Machine-learning estimates, not calculations

According to ML-predicted r2SCAN+rVV10, Cmcm Sr₃Sn₂O₇(100) with a P6̄m2 LiPd(101̄0) overlayer (remark: this method failed a lab check: work of separation) has a work of separation of 1.17 J/m². According to ML-predicted r2SCAN+rVV10, Im3̄m Mo(100) with a R3̄m Bi₄Se₃(0001) overlayer has a work of separation of 2.8 J/m². According to ML-predicted r2SCAN+rVV10, Fd-3m PrMg2(110) on P63/mmc Tm(0001) has a work of separation of 2.09 J/m². According to ML-predicted r2SCAN+rVV10, P2₁/c As₂Se₃(010) with a Cmcm V₂B₃(010) overlayer (remark: this method failed a lab check: work of separation) has a work of separation of 2.52 J/m².